| Crystal | Space group | Theory | Effective mass of electrons along the crystallographic c axis [m0] |
|---|---|---|---|
| SrGaAlTe4 | P4/nbm | ML-r²SCAN+rVV10 | 0.23 |
| LaRbCd2Sb2O2 | P2/c | ML-r2SCAN meta-GGA | 1.3 |
| potassium platinum selenide (K2PtSe2) | R32 | ML-r²SCAN+rVV10 | 3 |
| magnesium iron hydride (MgFeH5) | Pna21 | ML-r2SCAN meta-GGA | 4 |
| strontium zinc phosphide (Sr2ZnP2) | Cmc21 | ML-r²SCAN+rVV10 | 0.4 |
| dysprosium oxide (Dy2O3) | P1 | ML-r2SCAN meta-GGA | 0.6 |
| cesium scandium cerium sulfide (Cs4Sc3CeS8) | R-3m | ML-r²SCAN+rVV10 | 0.6 |
| CsEuBO3 | Cmcm | ML-r²SCAN+U | 0.5 |
| CsGeSbSe3 | P3m1 | ML-r2SCAN meta-GGA | 1.0 |
| CaZr2F10 | C2/c | ML-r2SCAN meta-GGA | 4 |
| TlAsP2O7 | P21/c | ML-r²SCAN+U | 1.2 |
| K8PuZn3Se3Cl12 | P1 | ML-r²SCAN+rVV10 | 13 |
| Fe7CoTe7As8Se | P21/c | ML-r2SCAN meta-GGA | 1.6 |
| Li2SiSeO6 | R3 | ML-r2SCAN meta-GGA | 1.3 |
| indium chromium ruthenium oxide (InCrRuO6) | P42nm | ML-r²SCAN+U | 5 |
| neodymium tungsten oxide (Nd2WO6) | R-3c | ML-r²SCAN+U | 2.5 |
| Ba3Nb2VO9 | P-3m1 | ML-r²SCAN+U | 1.5 |
| Na2Mg2Mn5Cl16 | Cm | ML-r²SCAN+U+rVV10 | 11 |
| strontium aluminum ruthenium oxide (SrAlRuO6) | P312 | ML-r2SCAN meta-GGA | 10 |
| rubidium lead lanthanum chloride (RbPbLaCl6) | Pmm2 | ML-r²SCAN+rVV10 | 11 |
| Ga4(PO4)3 | Cc | ML-r²SCAN+U | 3 |
| scandium chromium oxide (ScCrO4) | C2221 | ML-r²SCAN+U | 2.2 |
| GeBr2 | Pnma | ML-r²SCAN+rVV10 | 1.7 |
| lead magnesium fluoride (Pb2MgF6) | P42/ncm | ML-r2SCAN meta-GGA | 0.7 |